Learned estimates of DFT results for known or invented materials.

We ran ML-DFT-HSE06 on a (31-1)-oriented Y11Ga20VO48 surface (C2) (from the bulk band edges) and found that its IP is 6.3 eV.
When a (210)-oriented ZrNiAl3 surface (Pnma) is calculated with ML-DFT-r2SCAN, the work function φ is 4.3 eV.
We ran ML-DFT-HSE06 on H24C17S11O6F4 (C2) and found that its estimated band gap is 3.5 eV.
When ML GeSe on an IrTe2 electrode is calculated with ML-r²SCAN+rVV10, the unrelaxed W_sep is 0.4 J/m2.